## MgSeO4 (magnesium selenate) in Cmcm, chromium at the magnesium position (CrMg)
ML-HSE06 results
remark: further charges may be stable
ε(0/1-) − E_v: 4.56 eV

## LaNdSe3 in Cmcm
ML-r²SCAN+rVV10 results
remark: 4f levels left out
estimated energy gap: 0.66 eV

## Sr3V2O9 in R-3c, neutral V vacancy, V-rich
ML-r2SCAN results
formation energy E_f: 12.18 eV

## PbO2 (lead dioxide) in Pnma, (001) facet
ML-r²SCAN+U results
ionization potential: 7.83 eV

## BiYS3 in Pnma, vanadium at the yttrium position
ML-HSE06 results
remark: further charges may be stable
ε(0/1-) − E_v: 1.22 eV

## CaPt2Si2 in I4/mmm, diffusion of interstitial platinum, path: the easiest
ML-r²SCAN on a learned potential's paths results
diffusion barrier: 0.64 eV

## K2TeSe3 in P21/c
ML-HSE06 results
estimated energy gap: 2.54 eV

## MnRh2Sb2(PO4)6 in R-3
ML-HSE06 results
ε_∞: 3.16

## ScHf2Pt3SnGeBi in Imm2
ML-r2SCAN results
estimated energy gap: 0.72 eV

## Tl2Ga4Te9 in P4/m
ML-r2SCAN results
electronic part of the relative permittivity at the r²SCAN level: 11.6

## Si0.69Al0.17Zn0.14O0.815N0.64 glass
ML-r²SCAN+rVV10 results
remark: a learned potential made the glass
density: 3.06 g/cm³

## PdSi(101) deposited on BiAgSe2(101) [Pnma]
ML-r²SCAN+rVV10 with HSE06 band edges results
remark: this method failed a lab check
n-type SBH: 0.04 eV

## bilayer Ta2PdO6
ML-r²SCAN+rVV10 results
remark: this method failed a lab check
interlayer separation energy: 0.447 J/m^2

## RbAu(SeO4)2 in C2/m
ML-HSE06 results
estimated energy gap: 3.12 eV

## Cu2WS4(001)/YNiSb(110) junction
ML-r²SCAN+rVV10 with HSE06 band edges results
valence-band edge of Cu2WS4 above that of YNiSb: -1.50 eV

## HfAsS (001) in Immm
ML-r²SCAN+rVV10 results
γ_surf: 0.90 J/m^2